Note: every value here is a machine-learned estimate of the named method's result; none was calculated or measured. Some random noise has been added.

Here the pair binding energy (neutral defects, energy released on pairing) for a Ni–Hf defect pair (Ni_Ge–Hf_Si) in zinc-blende GeSi (atomically ordered alloy) is given by ML-predicted HSE06 hybrid DFT as 1.62 eV.
Based on ML-predicted HSE06 hybrid DFT, the pairing energy (energy released on pairing) for neutral defects for a defect pair of the Ta interstitial and the Na interstitial in silicon is estimated at 0.9 eV.
According to ML-predicted HSE06 hybrid DFT, the interstitial trapping energy (energy before capture minus energy after, neutral charge states throughout) for the complex formed when one B atom in an interstitial position joins the vacancy-dopant cluster Al3V in diamond cubic Si (Fd-3m) equals about 4.7 eV.
The ML-predicted HSE06 hybrid DFT capture energy (drop in energy on adding one neutral interstitial to the neutral cluster) for the complex formed when interstitial Mn joins a single Te3V defect in Si is 1.16 eV.
In ML-predicted HSE06 hybrid DFT, the binding energy Eb (positive if bound) for neutral pair from neutral constituents associated with the complex formed by the F interstitial and a P substitutional on Ge in zinc-blende Si0.5Ge0.5 (alloy with ordered site occupancy) is 1.7 eV.
For the (La(Si)–Pt(i)) defect complex in zincblende SiGe (F-43m, No. 216, ordered alloy structure), ML-predicted HSE06 hybrid DFT gives the binding energy (positive if they attract) (between neutral defects) as about 2.3 eV.
Entry for Ca_Ge–Taᵢ in diamond-cubic germanium (#227): ML-predicted HSE06 hybrid DFT binding energy (positive if they attract) (between neutral defects) = 2.5 eV.
ML-predicted HSE06 hybrid DFT association energy (positive means attraction) for neutral pair from neutral constituents for the (H_Si + Co_i) complex in zinc-blende SiGe (alloy with ordered site occupancy): 2.76 eV.
